Estimated by a model fitted to DFT

- o-HfO2 (space group Pca21), Mg_Hf–Mo_Hf complex: estimated HSE06 hybrid DFT binding energy (positive if they attract) (Mg_Hf(-2) + Mo_Hf(0) → Mg_Hf–Mo_Hf(-2)) 0.09 eV
- zinc-blende SiC, defect pair of germanium replacing carbon and vanadium replacing carbon: ML-HSE06 hybrid DFT binding energy (positive if they attract) (between neutral defects) 0.06 eV
- CdTe (space group F-43m), Co migration by the interstitial mechanism, zinc-blende, charge 0: ML-predicted HSE06 hybrid DFT migration barrier 0.39 eV
- α-Al2O3 (space group R-3c), Ca on Al's site next to Mo on Al's site: ML-estimated HSE06 hybrid DFT binding energy (positive if they attract) (Fermi level at mid-gap) 0.62 eV